Crystal & Symmetry & Functional & Result \\
\hline
Ba5Ge2Bi & No. 107 & ML-DFT-r2SCAN & lowest free-carrier plasma energy 0.30 eV \\
Ti4Re2Sc3Be & P4/mmm & ML-DFT-r2SCAN & magnitude of the spin polarisation of the Fermi-level density of states 0.3 % \\